ML-r2SCAN+rVV10 with HSE06 band edges predicts that cubic SrTl(110) on hexagonal K3P(0001) (remark: this method failed a lab check) has a p-type barrier height of 1.01 eV.
ML-DFT-HSE06 gives CsLuF4 in P-62m an α_e of 7.2 Å³ per formula unit.